Machine-learning estimates, not calculations

When Ti_{i} diffusion in bulk 2H-WSe2 (space group #194) (q=+2) is calculated with ML-predicted HSE06, the migration barrier is 1.51 eV.
When Ru migration by the interstitial mechanism in ZnS (space group F-43m) (zinc-blende, charge +2) is calculated with surrogate r2SCAN, the migration barrier is 1.26 eV.